Estimated by a model fitted to DFT

Task: estimate the surrogate HSE06 result for Sn on C moving with a neighbouring V_C with charge -1 in 4H-SiC.
Answer: long-range migration barrier 5.11 eV

Task: estimate the ML-estimated r2SCAN result for As(O) diffusing via V(O) with charge +3 in HfO2 (polar orthorhombic).
Answer: migration energy 1.95 eV

Task: estimate the estimated r2SCAN result for mobile interstitial I carrying total charge +1 in TiO2 in P42/mnm (rutile).
Answer: long-range migration barrier 1.14 eV

Task: estimate the ML-estimated r2SCAN result for Re_int with charge +4 in ZrO2 in P21/c (monoclinic).
Answer: energy barrier for diffusion (excluding formation) 2.62 eV